Surrogate-model predictions

Calculations on a complex of a tin atom occupying a molybdenum lattice site and interstitial nickel (Sn$_\text{Mo}$–Ni$_\text{i}$) in 2H-MoS$_{2}$ with ML-estimated HSE06 yield a binding energy (Fermi level in the middle of the gap, positive means attraction) of 1.15 eV. Calculations on a complex of a calcium atom occupying a boron lattice site and a potassium atom occupying a boron lattice site (Ca$_\text{B}$–K$_\text{B}$) in h-BN with ML-HSE06 yield a binding energy (Fermi level at the valence band maximum, positive means attraction) of 1.39 eV. With estimated HSE06, we obtain for Ag on C's site next to B on Si's site in 4H-SiC (space group P63mc) a binding energy (Ag$_\text{C}^{••}$ + B$_\text{Si}^{×}$ -> (Ag$_\text{C}$-B$_\text{Si}$)$^{••}$, positive means attraction) of 2.63 eV. With estimated HSE06, we obtain for C on O's site next to O on Mg's site in MgO (space group Fm-3m) a binding energy (Fermi level at the valence band maximum, positive means attraction) of -0.93 eV. With surrogate HSE06, we obtain for a complex of a nitrogen atom occupying an oxygen lattice site and a hafnium-site vacancy (N$_\text{O}$–V$_\text{Hf}$) in o-HfO$_{2}$ (space group Pca2$_{1}$) a binding energy (N$_\text{O}$′ + V$_\text{Hf}$′′ -> (N$_\text{O}$-V$_\text{Hf}$)′′′, positive means attraction) of 1.45 eV. Calculations on a complex of a gallium atom occupying an indium lattice site and an iodine atom occupying an oxygen lattice site (Ga$_\text{In}$–I$_\text{O}$) in bixbyite In$_{2}$O$_{3}$ with ML-predicted HSE06 yield a binding energy (neutral defects, positive means attraction) of 0.63 eV. With ML-HSE06, we obtain for a complex of a zirconium atom occupying a gallium lattice site and interstitial nitrogen (Zr$_\text{Ga}$–N$_\text{i}$) in β-Ga$_{2}$O$_{3}$ a binding energy (Zr$_\text{Ga}^{•}$ + N$_\text{i}^{••}$ -> (Zr$_\text{Ga}$-N$_\text{i}$)$^{•••}$, positive means attraction) of -0.98 eV. With ML-estimated HSE06, we obtain for B on Ti's site next to a vacancy of Sr in tetragonal SrTiO3 (space group I4/mcm) a binding energy (B$_\text{Ti}$′ + V$_\text{Sr}^{×}$ -> (B$_\text{Ti}$-V$_\text{Sr}$)′, positive means attraction) of 0.61 eV. With ML-estimated HSE06, we obtain for a complex of a scandium atom occupying an aluminum lattice site and a zirconium atom occupying an aluminum lattice site (Sc$_\text{Al}$–Zr$_\text{Al}$) in 2H-AlN a binding energy (Sc$_\text{Al}^{×}$ + Zr$_\text{Al}^{•}$ -> (Sc$_\text{Al}$-Zr$_\text{Al}$)$^{•}$, positive means attraction) of 0.01 eV. With surrogate HSE06, we obtain for a complex of a barium atom occupying a zinc lattice site and a lanthanum atom occupying a zinc lattice site (Ba$_\text{Zn}$–La$_\text{Zn}$) in wurtzite ZnO (space group P6$_{3}$mc) a binding energy (neutral defects, positive means attraction) of 0.05 eV. Calculations on Si on N's site next to Y on Si's site in beta-Si3N4 (space group P63/m) with ML-estimated HSE06 yield a binding energy (Si$_\text{N}^{••}$ + Y$_\text{Si}^{•}$ + h⁺ -> (Si$_\text{N}$-Y$_\text{Si}$)$^{••••}$, positive means attraction) of 5.28 eV. Calculations on a complex of a substitutional bismuth atom and interstitial iron (Bi$_\text{Si}$–Fe$_\text{i}$) in diamond cubic Si (space group Fd$\bar{3}$m) with estimated HSE06 yield a binding energy (Bi$_\text{Si}^{•}$ + Fe$_\text{i}^{•}$ -> (Bi$_\text{Si}$-Fe$_\text{i}$)$^{••}$, positive means attraction) of -0.37 eV. With estimated HSE06, we obtain for a complex of a gallium atom occupying a silicon lattice site and a niobium atom occupying a silicon lattice site (Ga$_\text{Si}$–Nb$_\text{Si}$) in alpha-quartz SiO$_{2}$ a binding energy (Fermi level in the middle of the gap, positive means attraction) of 1.2 eV. With ML-predicted HSE06, we obtain for a complex of a manganese atom occupying a zirconium lattice site and a tantalum atom occupying a hafnium lattice site (Mn$_\text{Zr}$–Ta$_\text{Hf}$) in monoclinic ordered Hf$_{0.5}$Zr$_{0.5}$O$_{2}$ (space group Pc) (an ordered alloy) a binding energy (Mn$_\text{Zr}$′′ + Ta$_\text{Hf}^{×}$ -> (Mn$_\text{Zr}$-Ta$_\text{Hf}$)′′, positive means attraction) of 0.61 eV. Calculations on a complex of an iodine atom occupying an oxygen lattice site and a rhenium atom occupying a zirconium lattice site (I$_\text{O}$–Re$_\text{Zr}$) in m-ZrO$_{2}$ with estimated HSE06 yield a binding energy (I$_\text{O}^{•}$ + Re$_\text{Zr}^{•••}$ -> (I$_\text{O}$-Re$_\text{Zr}$)$^{••••}$, positive means attraction) of -0.23 eV. With estimated HSE06, we obtain for Mg on Al's site next to Ti on Al's site in θ-Al2O3 (space group C2/m) a binding energy (Fermi level at the valence band maximum, positive means attraction) of 0.05 eV.